At the ML-r2SCAN+D3 level, amorphous LaSeS (atomic ratio La:Se:S = 22:66:12) (remark: a learned potential made the glass) shows a formation energy of -0.8 eV/atom.
At the ML-r2SCAN+rVV10 on a learned potential's paths level, Cd migration by the interstitial mechanism in CdIn2SiAs4 [I-42m] (charge: 2, path: the easiest) shows a migration barrier of 0.5 eV.